| Formula | Space group | Theory | Energy offset of the next same-spin conduction band [eV] |
|---|---|---|---|
| Dy$_{3}$FeAlS$_{7}$ | P6$_{3}$, No. 173 | ML-r2SCAN | 0.20 |
| Mn4Ta2O9 | P-3c1 | ML-r2SCAN | 0.10 |
| Ca$_{8}$SrNi$_{3}$Si$_{8}$O$_{28}$ | P$\bar{4}$, No. 81 | ML-r2SCAN+U | 0.04 |
| C$_{8}$H$_{2}$Cu$_{2}$O$_{6}$ | R$\bar{3}$, No. 148 | ML-r2SCAN+rVV10 | 0.01 |
| Li$_{2}$MnRh$_{2}$O$_{6}$ | C2/m, No. 12 | ML-r2SCAN | 0.12 |
| AlMoBiO$_{6}$ | P$\bar{3}$1c, No. 163 | ML-r2SCAN | 0.28 |
| Bi4MnPa3O12 | P1 | ML-r2SCAN+U | 0.22 |
| Cs$_{3}$Mn$_{4}$P$_{12}$Se$_{36}$ | Cm, No. 8 | ML-r2SCAN+U | 0.09 |
| Zn$_{2}$Mn(PO$_{4}$)$_{2}$ | P$\bar{1}$, No. 2 | ML-r2SCAN+U | 1.61 |
| SrNi2F8 | C2 | ML-r2SCAN+U | 0.28 |
| CaNiRuO6 | C2 | ML-r2SCAN+U | 0.14 |
| MnZrF6 | R-3 | ML-r2SCAN+U+rVV10 | 0.00 |
| Cs$_{4}$K$_{2}$Ba$_{2}$PuNpO$_{12}$ | C2/m, No. 12 | ML-r2SCAN | 0.02 |
| Rb$_{12}$MnCdCl$_{16}$ | P2$_{1}$, No. 4 | ML-r2SCAN+U+rVV10 | 0.49 |
| Na$_{3}$LaCe$_{2}$Se$_{6}$ | C2/m, No. 12 | ML-r2SCAN+rVV10 | 0.00 |
| K$_{3}$CeAc$_{2}$S$_{6}$ | C2/m, No. 12 | ML-r2SCAN+rVV10 | 0.03 |